Surrogate-model predictions

crystal	symmetry	case	theory	remark	result
cubic BAs	-	1NN complex of one As atom in place of a host B atom with a single Ga atom replacing B	ML-estimated HSE06	shallow levels aren't counted	transition level above valence band (+2/+1) 0.83 eV
diamond cubic Si	Fd-3m	first-neighbour pair formed by the Li_i defect and the Te-on-Si substitution	estimated HSE06	shallow levels aren't counted	position of the +2/+1 level above the VBM 0.34 eV
diamond	-	complex of Sc in place of one C atom and interstitial Cr	ML-predicted HSE06	shallow levels aren't counted	thermodynamic +1/0 level above the valence band 3.08 eV
hexagonal BN	-	substitutional F on the N site and C at a site normally held by B side by side	ML-estimated HSE06	shallow levels aren't counted	+2/+1 level, VBM-referenced 0.92 eV
hafnon, HfSiO4	-	C on O's site next to Mn on Hf's site	ML-estimated HSE06	shallow levels aren't counted	+1/0 ionization level above the VBM 3.52 eV
SiGe, ordered as zinc blende (the real alloy is random)	-	aluminum substituting for silicon paired with a Pt_Si substitution	estimated HSE06	shallow levels aren't counted	ε(+1/0) − E_V 0.19 eV
Hf0.5Zr0.5O2 in hafnia's polar orthorhombic form, with Hf and Zr in alternate (001) planes	-	C_Zr substitution paired with a Be_i interstitial	ML-predicted HSE06	shallow levels aren't counted	transition level above valence band (+3/+2) 0.62 eV
4H-SiC	-	Pt on Si's site next to Ti on Si's site	estimated HSE06	shallow levels aren't counted	ε(-1/-2) referenced to the valence band edge 2.48 eV
alpha-Al2O3	R-3c	In occupying one Al site and substitutional Se on the O site side by side	ML-estimated HSE06	shallow levels aren't counted	0/-2 thermodynamic level (from VBM) 7.43 eV
rutile SnO2	P42/mnm	complex of silicon in place of one tin atom and interstitial copper	ML-estimated HSE06	shallow levels aren't counted	ε(+2/+1) − E_V 1.71 eV
tetragonal SrTiO3	-	single Ni interstitial immediately neighbouring the Na_Sr substitutional defect	ML-HSE06	shallow levels aren't counted	ε(+1/0) above the valence band maximum 1.88 eV
wurtzite GaN	P63mc	one As atom in place of a host Ga atom next to one Ge atom in place of a host Ga atom	surrogate HSE06	shallow levels aren't counted	transition level for +3/+1 relative to the VBM 1.97 eV
β-Ga2O3	C2/m	complex of Mn substituting for Ga and a single Cu interstitial at nearest-neighbour separation	ML-predicted HSE06	shallow levels aren't counted	transition level for +1/0 relative to the VBM 2.55 eV
zinc-blende GaAs	-	niobium on the gallium site next to sulfur in place of one arsenic atom	ML-predicted HSE06	shallow levels aren't counted	transition level above valence band (+2/+1) 0.14 eV
alpha-quartz GeO2	-	nearest-neighbour configuration of a single Sc atom replacing Ge and Y occupying one Ge site	surrogate HSE06	shallow levels aren't counted	0/-1 level, VBM-referenced 2.08 eV
monoclinic ZrO2	-	I at an O site paired with a Li atom at an interstitial site	ML-estimated HSE06	shallow levels aren't counted	position of the +5/+4 level above the VBM 0.14 eV
2H-AlN	-	first-neighbour pair formed by the C_i defect and O at a site normally held by N	ML-predicted HSE06	shallow levels aren't counted	transition level above valence band (0/-1) 2.99 eV
alpha-quartz SiO2	-	Ca in place of one Si atom next to interstitial O	estimated HSE06	shallow levels aren't counted	transition level above valence band (+2/+1) 1 eV
zinc-blende GaP	F-43m	1NN complex of a single Cl interstitial with N substituting for P	ML-HSE06	shallow levels aren't counted	transition level above valence band (0/-1) 1.25 eV
InGaZnO4	P2/m	nearest-neighbour pair of the Cr_i defect and the K-on-In substitution, an ordered alloy	ML-estimated HSE06	shallow levels aren't counted	(0/-1) level measured from the valence band maximum 2.79 eV
rock-salt MgO	-	S at a site normally held by O next to the O vacancy	ML-predicted HSE06	shallow levels aren't counted	location of ε(+1/0) above the valence band edge 3.9 eV
β-Si3N4	-	one Br atom in place of a host N atom directly beside Mg on the Si sublattice	ML-predicted HSE06	shallow levels aren't counted	location of ε(0/-2) above the valence band edge 4.49 eV
zinc-blende ZnSe	F-43m	C on Se's site next to interstitial Be	ML-estimated HSE06	shallow levels aren't counted	(+1/0) level measured from the valence band maximum 0.18 eV
bixbyite In2O3	-	La on the In sublattice in the first coordination shell of a single N atom replacing O	ML-predicted HSE06	shallow levels aren't counted	(+2/+1) level measured from the valence band maximum 1.65 eV